Estimated by a model fitted to DFT

Compound & Theory & Remark & Work of separation [J/m²] \\
\hline
Pm-3m AuZn(110) on Immm Ti3B4(001) & estimated r²SCAN+rVV10 & - & 2.9 \\
ScRh$_3$ (111) on a CaAg (010) substrate & estimated r²SCAN+rVV10 & - & 2.3 \\
Pm-3m RbMnF3(100) on Fdd2 Sr3As4(110) & estimated r²SCAN+rVV10 & - & 1 \\
SrIn$_2$O$_4$ (001) on a Ba$_2$ZrS$_4$ (001) substrate & estimated r²SCAN+rVV10 & - & 1 \\
Pa-3 MgSe2(110) on P2/c InTaO4(110) & estimated r²SCAN+rVV10 & - & 1.1 \\
Ni$_2$B (112) (CuAl2 type) with a Ga (010) overlayer & estimated r²SCAN+rVV10 & this method has passed no lab check, and failed one on pairs that react & 3.2 \\
Sn-terminated CaSnO$_3$ (010) (orthorhombic perovskite type) with a Fe (110) overlayer & estimated r²SCAN+rVV10 & this method failed a lab check: a work of adhesion's change between two substrates & 2.4 \\
Fe (110) on an InTaO$_4$ (110) substrate & estimated r²SCAN+rVV10 & this method failed a lab check: work of separation & 1.8 \\
Cmcm Zr3AlN(001) on Fm-3m Li2O(111) & estimated r²SCAN+rVV10 & this method failed a lab check: work of separation & 1.2 \\
NiGe (111) (MnP type) with a CuAu (101) overlayer & estimated r²SCAN+rVV10 & this method has passed no lab check, and failed one on pairs that react & 2.3 \\
P42/mnm CoGa3(100) on P-3m1 SnS2(0001) & estimated r²SCAN+rVV10 & this method failed a lab check: work of separation & 0.8 \\
Ti$_3$O (0001) on a NbAs$_2$ (10-1) substrate & estimated r²SCAN+rVV10 & - & 3.3 \\